Approximate values from a learned model for real and hypothetical materials (not simulated directly).

Formula & Functional & Remark & Mean coordination of the cations \\
\hline
amorphous Hf38Al33Si15Zr14 oxide & ML-r2SCAN+rVV10 & a learned potential made the glass & 5.44 \\
amorphous B45Si42Sr13 oxide & ML-r2SCAN+rVV10 & a learned potential made the glass & 3.97 \\
amorphous AlHfMgYOx (Al:Hf:Mg:Y = 40:33:19:8) & ML-r2SCAN+rVV10 & a learned potential made the glass & 5.35 \\
amorphous HfAlSrOx (Hf:Al:Sr = 44:29:27) & ML-r2SCAN+rVV10 & a learned potential made the glass & 5.79 \\
amorphous Se75Mg17Ga8 oxide & ML-r2SCAN+rVV10 & a learned potential made the glass & 4.27 \\
amorphous Hf55Lu40Si5 oxynitride with 18% N & ML-r2SCAN+rVV10 & a learned potential made the glass & 5.94 \\
amorphous Hf65Ga21Nb14 oxide & ML-r2SCAN+rVV10 & a learned potential made the glass & 5.99 \\
amorphous TeGeTiTaOx (Te:Ge:Ti:Ta = 64:14:12:10) & ML-r2SCAN+rVV10 & a learned potential made the glass & 4.41 \\
amorphous Hf51B27P22 oxide & ML-r2SCAN+rVV10 & a learned potential made the glass & 4.93 \\
amorphous Te63Al37 oxide & ML-r2SCAN+rVV10 & a learned potential made the glass & 4.08 \\
amorphous Si65Zn23Al12 oxide & ML-r2SCAN+rVV10 & a learned potential made the glass & 4.00 \\
amorphous ZrScOx (Zr:Sc = 68:32) & ML-r2SCAN+rVV10 & a learned potential made the glass & 6.37 \\
amorphous Ti60Al30Ge10 oxide & ML-r2SCAN+rVV10 & a learned potential made the glass & 5.21 \\
amorphous lanthanum yttrium oxide (Y/(La+Y) = 0.48) & ML-r2SCAN+rVV10 & a learned potential made the glass & 6.12 \\
amorphous WNbTaPbOx (W:Nb:Ta:Pb = 49:23:23:5) & ML-r2SCAN+rVV10 & a learned potential made the glass & 5.33 \\
amorphous Si53Ba31Ta16 oxynitride with 16% N & ML-r2SCAN+rVV10 & a learned potential made the glass & 5.34 \\